Estimated by a model fitted to DFT

crystal; space group; system; method; remark; (0/2-) CTL above the VBM [eV]
polar orthorhombic HfO2; Pca21; nearest-neighbor F_O–La_Hf pair; ML-HSE06 hybrid DFT; shallow levels aren't counted; 5.49